Machine-learning estimates, not calculations

crystal	space group	case	method	remark	result
zinc-blende ZnS	F-43m	interstitial Fe beside a C_i interstitial	ML-estimated HSE06	shallow levels aren't counted	location of ε(+1/0) above the valence band edge 1.7 eV
alpha-quartz SiO2	-	Ca substituting for Si next to an interstitial F atom	surrogate HSE06	shallow levels aren't counted	thermodynamic +1/0 level above the valence band 1.43 eV
HfZrO4	Pc	Sc_Hf-Y_Hf pair, an ordered alloy	estimated HSE06	shallow levels aren't counted	0/-2 ionization level above the VBM 1.18 eV
zinc-blende AlAs	F-43m	C on the Al site next to substitutional Si on the Al sublattice	ML-estimated HSE06	shallow levels aren't counted	+2/0 charge-state transition energy above the VBM 1.19 eV